Machine-learning estimates for real and hypothetical materials

[ML-r2SCAN+rVV10] CdMg2S3 (space group Fdd2), temp. 300 K: frequency below which heat is carried (50%) = 33.0 cm-1